hexagonal Ti2Ta3Mg [P63/mmc] was studied in ML-r2SCAN meta-GGA, where its ρ(300 K) equals 96 μΩ cm.

Within ML-r2SCAN meta-GGA, Mg3Sc8Al2NiSn2 [P2/m] is found to have a ρ(300 K) of 95 μΩ cm.

tetragonal Zr7Ga2Cu14Si18W3 [I4/mmm] was studied in ML-r2SCAN meta-GGA, where its ρ(300 K) equals 32.0 μΩ cm.

tetragonal RbSmNi12Bi5As9 [P4/nmm] was studied in ML-r2SCAN meta-GGA, where its ρ(300 K) equals 45.3 μΩ cm.

Sn4PbAl3 [P3m1] was studied in ML-r2SCAN meta-GGA, where its ρ(300 K) equals 27.2 μΩ cm.

Zr5Ge2C3 [R-3m] was studied in ML-r2SCAN meta-GGA, where its ρ(300 K) equals 23.4 μΩ cm.

Within ML-r2SCAN meta-GGA, Rh2MnGa [Fm-3m] is found to have a ρ(300 K) of 20.2 μΩ cm.

Within ML-r2SCAN meta-GGA, hexagonal LiMgB4 [P6/mmm] is found to have a ρ(300 K) of 9.4 μΩ cm.

CaGeCu [P63mc] was studied in ML-PBEsol+SOC, where its ρ(300 K) equals 25.0 μΩ cm.

monoclinic ordered HgAs1.5P0.5 [Cm] was studied in ML-DFT (PBEsol), where its ρ(300 K) equals 54 μΩ cm.

Within ML-PBEsol+SOC, Ti2Nb10In4Pd [P4/mmm] is found to have a ρ(300 K) of 90 μΩ cm.

Within ML-PBEsol+SOC, trigonal TiVN [P3m1] is found to have a ρ(300 K) of 26.9 μΩ cm.

Within ML-r2SCAN meta-GGA, tetragonal Sc8Zn3B8Ir15RhW5 [I4/mmm] is found to have a ρ(300 K) of 40.2 μΩ cm.

tetragonal Fe3N2 [I4/mmm] was studied in ML-DFT (PBEsol), where its ρ(300 K) equals 56 μΩ cm.

Mg2Ti3Al3 [P3m1] was studied in ML-r2SCAN meta-GGA, where its ρ(300 K) equals 70 μΩ cm.

Within ML-r2SCAN meta-GGA, hexagonal Y2IrGa3 [P63/mmc] is found to have a ρ(300 K) of 53 μΩ cm.

tetragonal YCoGa5 [P4/mmm] was studied in ML-r2SCAN meta-GGA, where its ρ(300 K) equals 13.8 μΩ cm.

Within ML-DFT (PBEsol), VTi2C2 [R-3m] is found to have a ρ(300 K) of 26.6 μΩ cm.

trigonal W2Ti [P-3m1] was studied in ML-r2SCAN meta-GGA, where its ρ(300 K) equals 12.7 μΩ cm.

orthorhombic Ir3Pd [Ibam] was studied in ML-PBEsol+SOC, where its ρ(300 K) equals 13.1 μΩ cm.

orthorhombic La9Nb4Sn3N9 [Imm2] was studied in ML-r2SCAN meta-GGA, where its ρ(300 K) equals 71 μΩ cm.

orthorhombic Hf3MoN3 [Cmcm] was studied in ML-r2SCAN meta-GGA, where its ρ(300 K) equals 35.0 μΩ cm.

Within ML-r2SCAN meta-GGA, tetragonal Mg4Rh3Ag [I4/mmm] is found to have a ρ(300 K) of 4.9 μΩ cm.

Mg9In6Ga3Pd2 [I-4m2] was studied in ML-PBEsol+SOC, where its ρ(300 K) equals 19.8 μΩ cm.

Within ML-r2SCAN meta-GGA, LiPdIn2 [Fm-3m] is found to have a ρ(300 K) of 8.9 μΩ cm.

Within ML-r2SCAN meta-GGA, orthorhombic Hf3SnGe2N6 [Cmmm] is found to have a ρ(300 K) of 30.1 μΩ cm.

Within ML-DFT (PBEsol), monoclinic Ho5Zr3Co2BiP2 [Cm] is found to have a ρ(300 K) of 145 μΩ cm.

Ba18Sr4Cu3Bi6Pt10 [P-3m1] was studied in ML-PBEsol+SOC, where its ρ(300 K) equals 110 μΩ cm.

orthorhombic Th4GeSb3 [Cmmm] was studied in ML-r2SCAN meta-GGA, where its ρ(300 K) equals 22.0 μΩ cm.

rhombohedral Ba2PdAl2 [R-3m] was studied in ML-r2SCAN meta-GGA, where its ρ(300 K) equals 45.0 μΩ cm.

Zn3InCo10N5 [Pmn21] was studied in ML-DFT (PBEsol), where its ρ(300 K) equals 82 μΩ cm.

monoclinic Ca5In3GaRh [P21] was studied in ML-r2SCAN meta-GGA, where its ρ(300 K) equals 71 μΩ cm.